Estimated by a model fitted to DFT

ML-estimated r²SCAN+rVV10 gives bcc Mo (110) deposited on orthorhombic LaFeO3 (100) (remark: this method failed a lab check: work of separation) an interface separation energy of 2.43 J/m².
ML-estimated r²SCAN+rVV10 gives Pa-3 CuS2(110) on Fm-3m Pb(110) an interface separation energy of 0.9 J/m².
ML-estimated r²SCAN+rVV10 gives L12 NbIr3 (100) deposited on trigonal HfSe2 (0001) (remark: this method failed a lab check: work of separation) an interface separation energy of 1.41 J/m².
ML-estimated r²SCAN+rVV10 predicts that trigonal BaMg2Bi2 (0001) deposited on orthorhombic CaCl2 (100) has an interface separation energy of 0.38 J/m².
ML-estimated r²SCAN+rVV10 gives R-3m Sr3V2O8(01-12) on F-43m ZnS(110) an interface separation energy of 1.02 J/m².
ML-estimated r²SCAN+rVV10 predicts that cubic ScSb (100) deposited on tetragonal HgCdTe2 (001) [zincblende (100)] (remark: this method failed a lab check: work of separation) has an interface separation energy of 0.4 J/m².
ML-estimated r²SCAN+rVV10 gives FeB-type ZrGe (110) deposited on orthorhombic LaRh (010) an interface separation energy of 1.9 J/m².
ML-estimated r²SCAN+rVV10 gives orthorhombic PtSi (100) deposited on rhombohedral InSe (0001) (remark: this method failed a lab check: work of separation) an interface separation energy of 0.41 J/m².
ML-estimated r²SCAN+rVV10 gives orthorhombic OsP2 (010) deposited on trigonal GeO2 (10-10) an interface separation energy of 2.24 J/m².
ML-estimated r²SCAN+rVV10 predicts that I4/m Ti5Se4(100) on Pmn21 WTe2(001) has an interface separation energy of 0.32 J/m².
ML-estimated r²SCAN+rVV10 predicts that hexagonal Ti (10-10) deposited on rhombohedral Bi2Te2Se (0001) (remark: this method failed a lab check: work of separation) has an interface separation energy of 2.41 J/m².
ML-estimated r²SCAN+rVV10 predicts that orthorhombic HfSi (001) deposited on tetragonal Nb5Se4 (110) has an interface separation energy of 1.51 J/m².
ML-estimated r²SCAN+rVV10 gives cubic SrO (100) deposited on orthorhombic GeS (100) an interface separation energy of 0.62 J/m².
ML-estimated r²SCAN+rVV10 gives β-Mn-type Mo3Al2C (100) deposited on monoclinic Nb2Se3 (10-1) an interface separation energy of 1.66 J/m².
ML-estimated r²SCAN+rVV10 gives Im-3m Na(110) on R-3m Al4C3(0001) (remark: this method failed a lab check: work of separation) an interface separation energy of 0.56 J/m².
ML-estimated r²SCAN+rVV10 predicts that CsCl-type ThTe (111) deposited on cubic Mo3Si (110) has an interface separation energy of 3.45 J/m².
ML-estimated r²SCAN+rVV10 gives hexagonal Ti5Si3 (10-10) deposited on orthorhombic CaTi2O4 (001) an interface separation energy of 2.77 J/m².
ML-estimated r²SCAN+rVV10 predicts that bcc Li (100) deposited on β-Lu2Si2O7 (010) (remark: this method failed a lab check: work of separation) has an interface separation energy of 1.45 J/m².
ML-estimated r²SCAN+rVV10 gives fcc Rh (111) deposited on C15 HfMo2 (111) an interface separation energy of 6.02 J/m².
ML-estimated r²SCAN+rVV10 predicts that delafossite PtCoO2 (0001) deposited on hexagonal Nb5N6 (0001) has an interface separation energy of 4.07 J/m².
ML-estimated r²SCAN+rVV10 predicts that hexagonal AuSn (10-10) deposited on β-TeO3 (11-20) (remark: this method failed a lab check: work of separation) has an interface separation energy of 2.5 J/m².
ML-estimated r²SCAN+rVV10 gives tetragonal FePt (100) deposited on orthorhombic BaZnOS (110) (remark: this method failed a lab check: work of separation) an interface separation energy of 1.87 J/m².
ML-estimated r²SCAN+rVV10 gives cubic MgAg (110) deposited on zircon-type HfSiO4 (110) (remark: this method failed a lab check: work of separation) an interface separation energy of 0.83 J/m².
ML-estimated r²SCAN+rVV10 gives the Sr-terminated SrHfO3 (101)/Ni (111) interface (remark: this method failed a lab check: a work of adhesion's change between two substrates) a work of interfacial separation per unit area of 1.43 J/m².